Learned estimates of DFT results for known or invented materials:

[ML-r²SCAN] RbH2PO2 (No. 15): static dielectric constant = 4.7
[ML-r²SCAN] Y3Co3Cu (No. 63), neutral Co vacancy, Co-rich: formation energy = 0.9 eV
[ML-r²SCAN] Ca3Ta3NbN8 (No. 166), neutral N vacancy, N-rich: formation energy = 3.1 eV
[ML-r2SCAN+rVV10] Fd-3m YNi2(110) on P4/nmm PrOBr(001) (remark: this method failed a lab check): work of separation = 0.6 J/m²
[ML-r2SCAN+rVV10] Ba2Ga6Sn9Sb2 (F-43m): bulk modulus = 47 GPa
[ML-vdW-DF-cx] Dy5VB6MoO20 (No. 2): formation energy = -3.0 eV per atom
[ML-r²SCAN] FeGe22SbO48 (No. 35): predicted band gap = 1.9 eV
[ML-r²SCAN] Rb2Li2GeO4(010) slab (No. 2): ionization potential = 3.5 eV
[ML-r²SCAN] Al2O3-Y2O3-SrO glass (19.8 mol% SrO and 18.9 mol% Y2O3, balance Al2O3) (remark: a learned potential made the glass): static dielectric constant = 11
[ML-r2SCAN with HSE06 band edges] PtCoO2 on N-terminated diamond(001) (remark: this method failed a lab check): electron barrier = 3.4 eV
[ML-r²SCAN] Cu2InBS4 (No. 82), paired B-on-In and In-on-B antisites, charge: 0: energy to exchange two nearby atoms = 0.9 eV
[ML-r²SCAN] Ba2Pt2Ga3Sn (No. 8): bulk modulus = 56 GPa
[ML-r²SCAN] amorphous Co70B21Hf9 (remark: a learned potential made the glass; the modulus is about 15% above a fully relaxed glass's): Young's modulus = 178 GPa
[ML-r²SCAN] amorphous SiO2/HfO2 with a mixed-oxide dipole layer (75% Y, 25% B) (remark: a learned potential made the glass; this method failed a lab check; the HfO2 is largely crystalline): threshold shift = -0.31 V
[ML-r²SCAN] CaLuTa2N4(01-18) slab (No. 166): work function = 2.1 eV
[ML-r2SCAN+rVV10 with HSE06 band edges] Rh(111)/ZrO2(110) (polar orthorhombic hafnia type) stack: electron barrier = 2.6 eV
[an ML model of the study of adsorption in HSE06+D4 (starting from r2SCAN+rVV10's structures)] CuPd2Si(130) slab (No. 63): adsorption energy of CO by HSE06+D4 = -1.1 eV
[ML-PBEsol + spin-orbit coupling] Y3Hf6Zr3Ir2Pt4 (Cm): resistivity at 300 K = 107 μΩ cm
[ML-r2SCAN with HSE06 band edges] O-terminated diamond(110) contacted by V5Si3 (remark: this method failed a lab check): electron barrier = 3.2 eV
[ML-HSE06 on a learned potential's paths] Si2Sn3Ge4O18 (C2/c), Ge migration by the vacancy mechanism, charge: 2, path: the easiest: migration barrier = 2.4 eV
[ML-r2SCAN+rVV10 with HSE06 band edges] monolayer InSe on NiAl(110) (remark: this method failed a lab check): electron barrier = 0.5 eV
[ML-r2SCAN+rVV10] Pt(111)/1L-ZrS3: unrelaxed work of separation = 1.4 J/m²
[ML-r2SCAN+rVV10 with HSE06 band edges] P-3m1 MgCl2(0001) on P-6m2 InSe(0001): valence offset (film less substrate) = -3.4 eV
[ML-r²SCAN] SrCa3Ti4O12(02-21) slab (No. 148): surface energy = 1.2 J/m²